Ta-Nb-Ru compound Ta2Nb5Ru (space group F222, orthorhombic) by ML-DFT-r2SCAN → lowest-energy plasmon 13.5 eV
Sr-Ca-Zn compound Sr2CaZn (space group I4/mmm, tetragonal) by ML-DFT-r2SCAN → lowest-energy plasmon 8.4 eV
magnesium copper germanide Mg4Cu3Ge (space group P4/mmm, tetragonal) by ML-DFT-r2SCAN → lowest-energy plasmon 13.1 eV
Ca-Ni-Al compound CaNiAl (space group P-62c, hexagonal) by ML-DFT-r2SCAN → lowest-energy plasmon 12.8 eV